Surrogate-model predictions

At the ML-predicted r2SCAN+rVV10 level, R-3m KErS2(10-14) on P4mm BaTiO3(110) shows a work of separation W_sep of 0.81 J/m². According to ML-predicted r2SCAN+rVV10, Fm-3m Co2FeAl(111) on P63/mmc VP(10-10) has a work of separation W_sep of 3.78 J/m². At the ML-predicted r2SCAN+rVV10 level, Ni(001) on IrSi(011) (MnP structure) (remark: this method has passed no lab check, and failed one on pairs that react) shows a work of separation W_sep of 3.76 J/m². According to ML-predicted r2SCAN+rVV10, Pm-3m ThRh3(111) on I4/mmm HfH2(101) has a work of separation W_sep of 3.1 J/m².